Surrogate-model predictions

beta-Ga₂O₃, iron replacing gallium neighboring an interstitial manganese atom by ML-estimated HSE06 => complex binding energy (positive means attraction) for Fe_Ga⁰ + Mnᵢ⁺³ ⇌ (Fe_Ga–Mnᵢ)⁺³ 0.02 eV
corundum (Al₂O₃), sodium replacing aluminum neighboring antimony replacing aluminum by estimated HSE06 => complex binding energy (positive means attraction) for neutral pair from neutral constituents 8.54 eV
HfZrO4 [Pc], Mg on Hf's site next to Na on Zr's site, an ordered alloy by ML-predicted HSE06 => complex binding energy (positive means attraction) for Mg_Hf⁻¹ + Na_Zr⁻¹ ⇌ (Mg_Hf–Na_Zr)⁻² 0.86 eV
4H-SiC [P63mc], Al on Si's site next to interstitial Na by ML-predicted HSE06 => complex binding energy (positive means attraction) for Fermi energy at the conduction band edge 0.63 eV
GaN, sodium replacing gallium neighboring an interstitial lithium atom by ML-predicted HSE06 => complex binding energy (positive means attraction) for neutral pair from neutral constituents 3.53 eV
Si, interstitial copper atom neighboring an interstitial fluorine atom by ML-estimated HSE06 => complex binding energy (positive means attraction) for Fermi energy at mid-gap 0.4 eV
ZnO, silver replacing zinc neighboring an interstitial iron atom by ML-estimated HSE06 => complex binding energy (positive means attraction) for Fermi energy at the conduction band edge 0.97 eV
zinc-blende GaAs [F-43m], Sc on Ga's site next to a vacancy of As by ML-HSE06 => complex binding energy (positive means attraction) for Fermi energy at mid-gap 0.51 eV
wurtzite AlN [P63mc], Al on N's site next to Y on Al's site by ML-predicted HSE06 => complex binding energy (positive means attraction) for Fermi energy at the conduction band edge 0.41 eV
polar orthorhombic HfO₂ [Pca2₁], arsenic replacing hafnium neighboring an interstitial cobalt atom by ML-predicted HSE06 => complex binding energy (positive means attraction) for neutral pair from neutral constituents 2.29 eV
α-quartz SiO₂ [P3₂21], nitrogen replacing oxygen neighboring an interstitial beryllium atom by ML-HSE06 => complex binding energy (positive means attraction) for N_O⁻¹ + Beᵢ⁰ ⇌ (N_O–Beᵢ)⁻¹ 0.55 eV
bixbyite In₂O₃, copper replacing indium neighboring zirconium replacing indium by surrogate HSE06 => complex binding energy (positive means attraction) for neutral pair from neutral constituents 1.87 eV
rutile SnO2 [P42/mnm], B on Sn's site next to Nb on Sn's site by ML-predicted HSE06 => complex binding energy (positive means attraction) for B_Sn⁺¹ + Nb_Sn⁺¹ ⇌ (B_Sn–Nb_Sn)⁺² 0.11 eV
diamond-cubic Ge [Fd-3m], As on Ge's site next to interstitial Cu by estimated HSE06 => complex binding energy (positive means attraction) for neutral pair from neutral constituents 0.1 eV